Estimates from a network trained on simulations for possibly hypothetical materials (not calculations).

With ML-r2SCAN+rVV10, we obtain for WO2(100) with a Tl(0001) overlayer (remark: this method failed a lab check) a work of interfacial separation per unit area of 0.85 J/m^2.
Calculations on Cu(001) on Mo2N(100) (anti-anatase structure) with ML-r2SCAN+rVV10 (remark: this method failed a lab check) yield a work of interfacial separation per unit area of 3.06 J/m^2.
Calculations on Pt2Si(112) with a Pt3Sn(111) overlayer with ML-r2SCAN+rVV10 (remark: this method failed a lab check) yield a work of interfacial separation per unit area of 2.99 J/m^2.
Calculations on BaO-terminated BaTiO3(001) with a Ba(110) overlayer with ML-r2SCAN+rVV10 (remark: this method failed a lab check) yield a work of interfacial separation per unit area of 0.82 J/m^2.
With ML-r2SCAN+rVV10, we obtain for BaO-terminated BaZrO3(001) with a W(110) overlayer (remark: this method failed a lab check) a work of interfacial separation per unit area of 1.01 J/m^2.
Calculations on Cr(110) on NaTaO3(010) (orthorhombic perovskite structure) with ML-r2SCAN+rVV10 (remark: this method failed a lab check) yield a work of interfacial separation per unit area of 0.90 J/m^2.
Calculations on CuPd(110) on Co-ended CoSi(111) (FeSi structure) with ML-r2SCAN+rVV10 (remark: this method failed a lab check) yield a work of interfacial separation per unit area of 3.48 J/m^2.
Calculations on Sr-terminated SrVO3(001) with a Ni(111) overlayer with ML-r2SCAN+rVV10 (remark: this method failed a lab check) yield a work of interfacial separation per unit area of 1.24 J/m^2.
Calculations on CaF2(111) with an Al3Sc(111) overlayer with ML-r2SCAN+rVV10 (remark: this method failed a lab check) yield a work of interfacial separation per unit area of 0.44 J/m^2.
Calculations on α-cristobalite-type SiO2(001) with a Ca(001) overlayer with ML-r2SCAN+rVV10 (remark: this method failed a lab check) yield a work of interfacial separation per unit area of 2.51 J/m^2.
Calculations on SnO2(110) with a Pt(001) overlayer with ML-r2SCAN+rVV10 (remark: this method failed a lab check) yield a work of interfacial separation per unit area of 1.74 J/m^2.
Calculations on Ir(111) on Si3N4(10−10) (β-silicon nitride structure) with ML-r2SCAN+rVV10 (remark: this method failed a lab check) yield a work of interfacial separation per unit area of 2.42 J/m^2.
With ML-r2SCAN+rVV10, we obtain for Cd(0001) on Si-ended La2SiO5(010) (X1 oxyorthosilicate structure) (remark: this method failed a lab check) a work of interfacial separation per unit area of 0.53 J/m^2.
Calculations on Ca(001) on ZrSi(210) (FeB structure) with ML-r2SCAN+rVV10 (remark: this method failed a lab check) yield a work of interfacial separation per unit area of 1.59 J/m^2.
With ML-r2SCAN+rVV10, we obtain for corundum-type In2O3(11−20) with a Sc(0001) overlayer (remark: this method failed a lab check) a work of interfacial separation per unit area of 4.75 J/m^2.
Calculations on Os(0001) on ReB2(10−10) (rhenium diboride structure) with ML-r2SCAN+rVV10 (remark: this method failed a lab check) yield a work of interfacial separation per unit area of 5.36 J/m^2.